## Ag2PbPuBr8 (space group P-1)
ML-DFT-HSE06 results
estimated least direct gap with spin-orbit coupling: 1.1 eV

## PbGeClF3 (space group P2_13)
ML-DFT-HSE06 results
estimated least direct gap with spin-orbit coupling: 4.6 eV

## Ag5BiSe4 (space group Cmc2_1)
ML-DFT-HSE06 results
estimated least direct gap with spin-orbit coupling: 0.9 eV

## PrNbO4 (space group P2_1/c)
ML-GW (G₀W₀@r2SCAN) results
remark: 4f levels left out
estimated least direct gap with spin-orbit coupling: 5.2 eV

## Y3In3ZrSe8 (space group R-3m)
ML-DFT-HSE06 results
estimated least direct gap with spin-orbit coupling: 0.4 eV

## Li7N2I (space group P-3m1)
ML-DFT-HSE06 results
estimated least direct gap with spin-orbit coupling: 2.9 eV

## AgHCl2 (space group R3m)
ML-DFT-HSE06 results
estimated least direct gap with spin-orbit coupling: 4.1 eV

## Na(ClO2)F2 (space group Cmcm)
ML-DFT-HSE06 results
estimated least direct gap with spin-orbit coupling: 5.1 eV

## CaLaKSe3 (space group Cmcm)
ML-GW (G₀W₀@r2SCAN) results
estimated least direct gap with spin-orbit coupling: 3.7 eV

## Cs2MnSe2 (space group Ibam)
ML-DFT-HSE06 results
estimated least direct gap with spin-orbit coupling: 3.2 eV

## Fr2PbCdF6 (space group P2_1/c)
ML-DFT-r2SCAN results
estimated least direct gap with spin-orbit coupling: 4.3 eV

## TiFeRuSi (space group F-43m)
ML-DFT-HSE06 results
estimated least direct gap with spin-orbit coupling: 1.3 eV

## BaSr6Ga2SeS9 (space group P1)
ML-r2SCAN+rVV10 results
estimated least direct gap with spin-orbit coupling: 3.0 eV

## TlAlS2O6 (space group P-1)
ML-r2SCAN+rVV10 results
estimated least direct gap with spin-orbit coupling: 4.4 eV

## MnCr2O8 (space group C2/m)
ML-DFT-HSE06 results
estimated least direct gap with spin-orbit coupling: 2.9 eV

## TlAgAl2Br8 (space group R-3)
ML-DFT-HSE06 results
estimated least direct gap with spin-orbit coupling: 4.3 eV